BeRu2Y2 (space group Immm); ML-DFT (r2SCAN); ΔHf -0.33 eV per atom
AgBi3O6 (space group Cmc21); ML-DFT (r2SCAN); ΔHf -0.90 eV per atom
Sc2La3Te3 (space group P63/mcm); ML-r2SCAN+rVV10; ΔHf -1.22 eV per atom
Na3Zr6Mn3Se6S11O (space group Cmmm); ML-DFT (r2SCAN); ΔHf -1.56 eV per atom